Surrogate-model predictions

Compound & Method & Work of separation W$_{sep}$ [J m-2] \\
\hline
TaB$_2$(10-11)/HoHg(110) & ML-estimated r2SCAN+rVV10 & 2.5 \\